| Compound | Space group | Method | Result |
|---|---|---|---|
| ZnPd₃Sc₂ | #164 | ML-r²SCAN | σ_abs/V for a small spherical nanoparticle in water at λ = 700–1350 nm 5.30 μm²/μm³ |
| antimony(0001) [R3̄m]/YCuS₂(001) [Pnma] junction | - | ML-r2SCAN+rVV10 | shortest interfacial contact distance 2.77 Å |
| ReIn₂RbK₂Cs₂O₉ | #1 | ML-PBEsol+U | maximum e31,f 0.42 C/m² |
| BaMg₃C₄O₁₂ | #155 | ML-r²SCAN | integrated molar absorption coefficient of the strongest IR band 5880 km/mol |